Machine-learning estimates, not calculations

We ran ML-r2SCAN+rVV10 on Ni(001) in contact with B-type pentoxide-structured Ta2O5(100) (remark: this method failed a lab check: a work of adhesion's change between two substrates) and found that its W_sep is 1.44 J/m^2.